Properties predicted by machine learning for possibly hypothetical materials (not first-principles results)

According to ML-r2SCAN+rVV10 with HSE06 band edges, a film of ZnS (110) (F-43m) on InGa<sub>3</sub>N<sub>4</sub> (010) (Cm) [wurtzite (11-20)] has a valence offset (film less substrate) of -0.11 eV. At the ML-r2SCAN+U level, Tl and Mn on each other's sites in rhombohedral Mn<sub>2</sub>Tl<sub>3</sub>Sb<sub>3</sub>O<sub>14</sub> (R-3m) (charge: 0) shows an energy to exchange two nearby atoms of 1.35 eV. At the ML-r2SCAN and r2SCAN+rVV10 level, KNd2AgS4 (Cmcm) shows an electronic permittivity of 5.69. According to ML-r2SCAN, Fe and Hf on each other's sites in tetragonal FeHf<sub>2</sub>B<sub>2</sub> (P4/mbm) (charge: 0) has an energy to exchange two nearby atoms of 3.60 eV. At the ML-HSE06 level, orthorhombic CdTl<sub>8</sub>Mg<sub>7</sub>F<sub>24</sub> (C222) shows an electronic permittivity of 2.94. According to ML-HSE06, a-SiAsS (atomic ratio Si:As:S = 13:31:56) (remark: a learned potential made the glass) has an estimated gap without tail states of 2.86 eV. According to ML-r2SCAN with HSE06 band edges, Cu on Be's site in Rb2Na4Be2O5 (P42/mnm) (in the growth that favours it most) (remark: further charges may be stable) has a formation energy with Fermi level in mid gap of 0.79 eV. At the ML-r2SCAN, quasi-harmonic to first order level, PdTl (P63/mmc) shows a mean linear thermal expansion at 300 K by r2SCAN of 15.7 10⁻⁶/K. According to ML-r2SCAN+rVV10, a dilute Ga solute in P (R-3m) has a heat of solution from its element of 0.42 eV. At the ML-r2SCAN+rVV10 level, tetragonal Sn<sub>2</sub>HgMgAs<sub>4</sub> (I-42m) shows a bulk modulus of 56 GPa. At the ML-r2SCAN+D3 level, a-GaSiTeS (atomic ratio Ga:Si:Te:S = 6:12:66:16) (remark: a learned potential made the glass) shows a formation energy of -0.12 eV/atom. According to ML-r2SCAN, trigonal CoNi<sub>2</sub>S<sub>6</sub> (P-3) has a shear modulus of 66 GPa. At the ML-r2SCAN with HSE06 band edges level, Zn<sub>N</sub> in tetragonal Ga<sub>2</sub>ZnGeN<sub>4</sub> (I-4) (remark: further charges may be stable) shows a transition level above valence band (0/-1) of 2.77 eV. At the ML model of the study of a defect (r2SCAN+rVV10, against HSE06's band edges, with one trapped carrier's self-interaction removed) level, Pd<sub>In</sub> in tetragonal In<sub>2</sub>Ba<sub>4</sub>Te<sub>2</sub>Se<sub>5</sub> (P4/mbm) (remark: further charges may be stable) shows a defect's formation energy in mid-gap, under the growth that favours it of 1.09 eV. According to ML-RPBE, rhombohedral Al<sub>4</sub>Cu<sub>9</sub>Ba (10-14) (R-3m) has an adsorption energy of O by RPBE of -1.29 eV. At the ML-r2SCAN level, monoclinic Pd<sub>4</sub>LaBa<sub>3</sub> (P2<sub>1</sub>/m) shows a plasma frequency of 2.53 eV.